Machine-learning estimates, not calculations

We ran surrogate DFT (r2SCAN) on V_C-mediated Ru_C diffusion in SiC (space group #186) (4H, doubly positive) and found that its migration barrier is 5.41 eV.